Properties predicted by machine learning for materials that may not exist (not simulated directly):

ML-DD-r2SCANH with spin-orbit coupling gives rubidium niobate (#160) a predicted bandgap energy of 4.6 eV. ML-HSE06 predicts that Ti2TePb2S7 (Pa-3) has a predicted bandgap energy of 1.2 eV. ML-G0W0 with spin-orbit coupling predicts that BaAg2As2 (P21/c) has a predicted bandgap energy of 0.6 eV. ML-DD-r2SCANH with spin-orbit coupling gives B2As3PPb2S12 (P21) a predicted bandgap energy of 3.0 eV. ML-HSE06 predicts that Mg₁₅Se₄S₈O₃ (#156) has a predicted bandgap energy of 2.8 eV. ML-HSE06 predicts that Li₁₈S₃N₂O₃ (#221) has a predicted bandgap energy of 3.7 eV. ML-HSE06 gives La₇Cr₂₄BiO₄₈ (#2) a predicted bandgap energy of 2.8 eV. ML-HSE06 gives KLiBiSbSe₄ (#9) a predicted bandgap energy of 1.7 eV.